Estimated by a model fitted to DFT

Compound & Symmetry & Case & Theory & Result \\
\hline
wurtzite gallium mononitride & P6$_3$mc & Be in an interstitial position complexed with Ga on the N site & surrogate HSE06 & binding energy E$_b$ for n-type limit, E$_F$ = E$_c$ (isolated defects minus complex) 2.88 eV \\
bixbyite yttrium(III) oxide & - & substitutional Mo on the Y site complexed with substitutional Al on the Y site & estimated HSE06 & binding energy E$_b$ for (Al$_{\mathrm{Y}}$-Mo$_{\mathrm{Y}}$)$^{-}$ formed from Al$_{\mathrm{Y}}^{0}$ + Mo$_{\mathrm{Y}}^{-}$ (isolated defects minus complex) 0.45 eV \\
zinc-blende indium monophosphide & F$\bar{4}$3m & substitutional As on the P site complexed with substitutional As on the P site & ML-HSE06 & binding energy E$_b$ for p-type limit, E$_F$ = E$_v$ (isolated defects minus complex) 0 eV \\
zinc-blende boron nitride & - & substitutional Ga on the B site complexed with substitutional Al on the B site & estimated HSE06 & binding energy E$_b$ for E$_F$ = E$_v$ + E$_g$/2 (isolated defects minus complex) -0.3 eV \\